A fitted model's guesses for real and hypothetical materials (not calculations):

| Formula | Space group | Case | Functional | Remark | Result |
|---|---|---|---|---|---|
| Hf$_7$O$_{11}$N$_2$ | Cmcm | neutral oxygen-site vacancy (VO), O-rich regime | ML-DFT (r2SCAN) | - | defect formation energy 6.34 eV |
| NiSi$_2$P$_3$(010) surface | Imm2 | - | ML-DFT (r2SCAN) | - | WF 5.17 eV |
| Mg2MnN2 | C2/m | (11-1) surface | ML-r2SCAN+rVV10 | - | IP 3.46 eV |
| BaAu2(SeO4)4 | C2/m | - | ML-DFT (r2SCAN) | - | ε$_s$ 6.6 |
| ZrO$_2$–TiO$_2$–Ta$_2$O$_5$ glass (66.7 mol% ZrO$_2$, 29.2 mol% TiO$_2$, 4.2 mol% Ta$_2$O$_5$) | - | - | ML-r2SCAN+rVV10 | a learned potential made the glass | mass density 5.38 g cm⁻³ |
| NaBa$_4$Ge$_3$S$_{10}$Br | P6$_3$ | - | ML-r2SCAN+rVV10 | - | estimated bandgap energy 2.90 eV |
| LiSi12 | P6/mmm | - | ML-r2SCAN+D4 | - | modulus of elasticity in shear 49 GPa |
| Ag$_2$MgGeS$_4$ | P$\bar{1}$ | - | ML-HSE06 with spin-orbit coupling where it matters, averaged at 300 K, over all directions | - | average hole effective mass (HSE06) 1.43 m₀ |
| Rb$_3$KMo$_2$O$_8$ | P$\bar{3}$m1 | temp. 300 K | ML-DFT (r2SCAN) | - | phonon thermal conductivity of the isotopically pure crystal 0.61 W/(m K) |
| FrFe(SO$_4$)$_2$ | I4/mcm | - | ML-r2SCAN+U+rVV10 | - | estimated bandgap energy 2.51 eV |
| ordered In$_{0.5}$Al$_{0.5}$F$_3$ | Im$\bar{3}$ | temp. 300 K | ML-DFT (r2SCAN) | - | phonon thermal conductivity of the isotopically pure crystal 5.5 W/(m K) |
| Zr$_4$GeAs$_5$(001) surface | I4 | - | ML-DFT (r2SCAN) | - | specific surface energy 0.73 J/m² |
| Th$_3$Rh$_7$Be$_2$ | R$\bar{3}$m | neutral thorium-site vacancy (VTh), Th-rich regime | ML-DFT (r2SCAN) | - | defect formation energy 2.81 eV |
| Rb$_3$La$_2$AuS$_4$(12$\bar{3}$2) surface | R$\bar{3}$m | - | ML-r2SCAN+rVV10 | - | IP 3.91 eV |
| Mo$_{25}$Ni$_{14}$N$_{12}$Te$_{49}$ glass (at.%) | - | - | ML-DFT (r2SCAN) | a learned potential made the glass | mass density 6.46 g cm⁻³ |
| cesium hexachloropalladate (Cs$_2$PdCl$_6$) | Fm$\bar{3}$m | (210) slab | ML-r2SCAN+rVV10 | - | specific surface energy 0.22 J/m² |
| GeO$_2$–Ta$_2$O$_5$–TiO$_2$ glass (54.1 mol% GeO$_2$, 17.6 mol% Ta$_2$O$_5$, 28.2 mol% TiO$_2$) | - | - | ML-r2SCAN+rVV10 | a learned potential made the glass | mass density 5.03 g cm⁻³ |
| V$_3$W$_{13}$(111) surface | Amm2 | - | ML-DFT (r2SCAN) | - | r²SCAN adsorption energy of F -1.75 eV |
| Hf$_3$SnO$_8$ | I$\bar{4}$2m | neutral oxygen-site vacancy (VO), O-rich regime | ML-DFT (r2SCAN) | - | defect formation energy 4.00 eV |
| monolayer ZrS3 on In(001) | - | - | ML-r2SCAN+rVV10 | - | work of separation without relaxation 0.38 J/m² |
| Cs$_2$TlAsF$_6$ | Fm$\bar{3}$m | temperature: 300 | ML-DFT (r2SCAN) | - | Tr(κ$_L$)/3 of the isotopically pure material at 300 K (BTE, r2SCAN functional) 0.67 W/(m K) |
| CaAg$_9$Sn$_{23}$As$_7$(01$\bar{1}$2) surface | R32 | - | ML-DFT (r2SCAN) | - | specific surface energy 0.50 J/m² |
| Pm-3m RuAl(111) on I222 Ag2BaSnS4(010) | - | - | ML-r2SCAN+rVV10 with HSE06 band edges | this method failed a lab check | electron injection barrier 1.04 eV |
| ScCr$_2$Zn | P1 | - | ML-DFT (r2SCAN) | - | ω$_p$ 1.67 eV |